Estimates, from a fitted model

Columns: ML-estimated Young modulus [gigapascals]; ML-estimated enthalpy of formation [eV/atom]; ML-estimated volume per atom [Å³/atom]
As2Pd2SiZn | 99 -0.41 16.90
Al0.8Co6.32Pd0.044W0.836 | 261 -0.10 11.59
C5HfMoNbTiV | 458 -0.68 10.81
Sm2ZnSi2 | 149 -0.77 21.2
KY3Sb5 | 63 -0.97 29.8
NbSbS2O8 | 59 -1.73 14.15
BaAl2Sm2O7 | 239 -3.63 12.22
BaS0.6Se0.4 [Fm-3m] | 63 -2.39 33.8